Surrogate-model predictions

wurtzite GaN (space group P63mc), Ga_i-H_i pair / ML-predicted HSE06 / complex binding energy, Ga_i(+1) + H_i(-1) → Ga_i–H_i(0): 1.77 eV
polar orthorhombic HfO2, nearest-neighbor pair of a vacant O site and substitutional Lu on the Hf sublattice / ML-predicted HSE06 / binding energy (positive if they attract) (Lu_Hf(-1) + v_O(+2) → Lu_Hf–v_O(+1)): 0.72 eV
3C-SiC, Li_i defect adjacent to the N-on-C substitution / ML-HSE06 / binding energy (positive if they attract) (N_C(+1) + Li_i(+1) + 2 e⁻ → N_C–Li_i(0)): -0.25 eV
β-Ga2O3, complex of Cl substituting for O and a Cu atom at an interstitial site / ML-HSE06 / binding energy of the +3 complex: -0.68 eV
α-quartz SiO2 (space group P3221), substitutional Hf on the Si sublattice beside substitutional Ca on the Si sublattice / ML-predicted HSE06 / binding energy (positive if they attract) (Ca_Si(+1) + Hf_Si(0) → Ca_Si–Hf_Si(+1)): 0.71 eV